Estimates, from a fitted model

For each compound: ML-estimated band-gap energy [electron volts]; ML-estimated atomic volume [Å³]; ML-estimated static dielectric constant
Li0.23Na0.77AsSe2 is 1.70 24.9 16.6
Ca2MnRuS6 is 0.62 19.69 15.7
Ba6Si2Hg3O13 is 3.22 17.34 14.9
MgGa0.04Cr1.96O4 is 3.12 10.31 8.8
K3Ca2NO6 is 3.78 15.67 9.0
Cd0.4Zn0.6O is 2.71 13.22 9.7
PtAg3Cu4Se6 is 0.58 19.69 17.3
Si0.46Ge0.54 is 1.02 21.3 13.1